# Predictions of a model fitted to DFT for materials that may not exist (not first-principles results)

| compound | symmetry | system | method | remark | result |
|---|---|---|---|---|---|
| Cs3La4Te5Ru2Au | Pm | - | ML-DFT (r2SCAN) | - | electron density-of-states effective mass 1.69 m_0 |
| CoZn4Ru | C2/m | - | ML-DFT (r2SCAN) | - | degree of spin polarisation at the Fermi energy -2 % |
| Y4NiSb | C2/c | - | ML-DFT (r2SCAN) | - | rms Fermi velocity ⟨v_F²⟩^(1/2) 2.09 ×10⁵ m/s |
| Sr4SbAsPo | I4mm | - | ML-r2SCAN+rVV10 | - | Debye characteristic temperature 206 K |
| Nb4C3N | R-3m | neutral N vacancy, N-rich | ML-DFT (r2SCAN) | - | unrelaxed defect formation energy 1.86 eV |
| BaHg | Pm-3m | - | ML-DFT (r2SCAN) | - | B 26 GPa |
| TiVPbB | P6_3/mcm | - | ML-DFT (r2SCAN) | - | magnetisation μ0M 0.009 T |
| La2S3 (100) | Pnma | from the bulk band edges | ML-DFT (r2SCAN) | - | electron affinity χ 4.70 eV |
| Mg4Te3O | P-4m2 | - | ML-r2SCAN+rVV10 and r2SCAN | - | m_pol (holes) 1.02 m_0 |
| BaBe8As2P4 | Immm | - | ML-r2SCAN+rVV10 | - | vl 6.69 km s⁻¹ |
| MgC2 (001) | I4/mmm | - | ML-DFT (r2SCAN) | - | predicted Eg,surf 1.89 eV |
| Mg14ZnMnO16 | Pmmm | - | ML-r2SCAN+U shifted to the HSE06 gap | - | long-wavelength Δn 0.0140 |
| RbSbOF4 | Pnma | - | ML-DFT (r2SCAN) | - | integrated IR intensity (strongest peak) 299 km/mol |
| Ca10(SbO4)6S | P-3 | - | ML-DFT (r2SCAN) | - | ab-plane hole mass 10.3 m_0 |
| Hf6Mg3Ni4Pd2 | Cm | - | ML-DFT (r2SCAN) | - | VLT (10 nm film) 25.4 % |
| P6_3mc CdS(10-10) on top of Fm-3m NbN(100) | - | - | ML-r2SCAN+rVV10 | - | shortest nearest-neighbour distance across the interface 2.50 Å |
| NbMoSb4 | Cm | - | ML-DFT (r2SCAN) | - | stiffness matrix element C13 58 GPa |
| KSrCdBr5 | C2/c | - | ML-r2SCAN+rVV10 | - | hole DOS effective mass 4.9 m_0 |
| BaZn2O3 | Immm | evaluated at temperature T = 300 K | ML-DFT (r2SCAN) | - | four-phonon scattering as a percentage of all scattering of heat-carrying phonons 9.2 |
| Fe3GeSb | R-3m | - | ML-DFT (r2SCAN) | - | ε″ (interband, 0.75 eV) 45.7 |
| ZnV2Au4 | C2/m | - | ML-DFT (r2SCAN) | - | lowest plasmon energy ħω_pl 11.7 eV |
| K4Na2Mn3Se2S4 | P-1 | - | ML-r2SCAN + spin-orbit coupling | - | linear spin-splitting coefficient for holes 0.0000 eV Å |
| Cu3Sb12Mo2O23 | P-4m2 | evaluated at temperature T = 300 K | ML-DFT (r2SCAN) | - | lattice thermal diffusivity 0.62 mm²/s |
| BaCu2GeSe4 | P3_121 | Br incorporated on the Se sublattice | ML-hybrid DFT (HSE06) | further charges may be stable | (0/−1) charge transition level below the CBM 0.40 eV |
| CsHoZnSe3 | Cmcm | - | ML-r2SCAN+rVV10 and r2SCAN | - | valence-band Fröhlich constant 2.24 |
| Fddd TiGe2(001) on Fm-3m Co2FeGa(110) | - | - | ML-r2SCAN+rVV10 | - | work function difference (film minus the substrate) -0.76 eV |
| Cu7Zr(BO3)6 | R-3 | - | ML-DFT (r2SCAN) | - | mean phonon frequency 509 cm^-1 |
| Pt3In | Pm-3n | - | ML-DFT (r2SCAN) | - | zero-point energy (ZPE) 21.0 meV atom⁻¹ |
| BaAl4O7 | Cmcm | - | ML-DFT (r2SCAN) | - | magnetization M 0.000 Bohr magnetons per atom |
| Sr18La16Al13Pd6Pt3Au3 | Fmmm | - | ML-DFT (r2SCAN) | - | B 38 GPa |
| Y2Tl2Sn4Rh3 | I4/mcm | - | ML-DFT (r2SCAN) | - | universal elastic anisotropy index 0.250 |
| La2MgCO6 | P2/m | - | ML-r2SCAN shifted to the HSE06 gap | - | lowest photon energy with direct absorption coefficient α_dir ≥ 10 μm⁻¹ 6.79 eV |